Within ML-HSE06 hybrid DFT, Na2CeYSe4 in P2/m, #10 is found to have a predicted band gap of 2.64 eV.
Within ML-HSE06 hybrid DFT, Ba9Ca14H3I42Cl in P1 is found to have a predicted band gap of 4.27 eV.
YZnSbTe in P3m1, #156 was studied in ML-HSE06 hybrid DFT, where its predicted band gap equals 0.71 eV.
Ca7Si7Ni8MoN9 in P4/nmm, #129 was studied in ML-HSE06 hybrid DFT, where its predicted band gap equals 0.00 eV.